These calculated values have been blurred a little, so none is exact

We ran approximate HSE06 on the S_O-Zr_Hf complex in monoclinic HfO2 (P21/c) (remark: S_O–Zr_Hf(+6) has rearranged away from the named sites; S_O–Zr_Hf(+6) may not be converged) and found that its thermodynamic +6/+4 level above the valence band is 1.14 eV.